Surrogate-model predictions:

At the ML-r2SCAN meta-GGA level, Zr12.9Hf9.8Si7.8Al3.4O66.1 glass (remark: a learned potential made the glass) shows an εs of 14.8.

At the ML-r2SCAN meta-GGA level, amorphous Hf70Si19Ni11 oxide (remark: a learned potential made the glass) shows an εs of 14.9.

At the ML-r2SCAN meta-GGA level, amorphous Ge47In26N21Ga6 oxide (remark: a learned potential made the glass) shows an εs of 9.6.

At the ML-r2SCAN meta-GGA level, amorphous In74Al17B9 oxide (remark: a learned potential made the glass) shows an εs of 14.1.

At the ML-r2SCAN meta-GGA level, Si20.2Ca14.2Ga11.5O19N35.2 glass (remark: a learned potential made the glass) shows an εs of 11.7.

According to ML-r2SCAN meta-GGA, amorphous In21As42Te37 (remark: a learned potential made the glass) has an εs of 22.9.

At the ML-r2SCAN meta-GGA level, Ga38.7Ca1.6O59.7 glass (remark: a learned potential made the glass) shows an εs of 11.2.

At the ML-r2SCAN meta-GGA level, Hf13.4Zr9.8Ta9.5O62N5.4 glass (remark: a learned potential made the glass) shows an εs of 21.6.

At the ML-r2SCAN meta-GGA level, glassy GaTaSi (atomic ratio Ga:Ta:Si = 81:12:7) (remark: a learned potential made the glass) shows an εs of 18.7.

At the ML-r2SCAN meta-GGA level, NbNH glass (atomic ratio Nb:N:H = 27:41:32, density 2.031 g/cm³) (remark: a learned potential made the glass) shows an εs of 15.4.

At the ML-r2SCAN meta-GGA level, Zr30.4Hf8.1O30.8N30.8 glass (remark: a learned potential made the glass) shows an εs of 29.1.

According to ML-r2SCAN meta-GGA, Ta15.7Mg10.2Zr8.2O65.9 glass (remark: a learned potential made the glass) has an εs of 18.2.

According to ML-r2SCAN meta-GGA, Si22.3Ti11O66.7 glass (remark: a learned potential made the glass) has an εs of 6.50.

According to ML-r2SCAN meta-GGA, Sc18.7Hf12.7Y6O62.5 glass (remark: a learned potential made the glass) has an εs of 20.0.

According to ML-r2SCAN meta-GGA, Hf18Si9.6Zr7.8O52.3N12.3 glass (remark: a learned potential made the glass) has an εs of 16.8.

According to ML-r2SCAN meta-GGA, AsSbTe glass (atomic ratio As:Sb:Te = 47:19:34) (remark: a learned potential made the glass) has an εs of 31.3.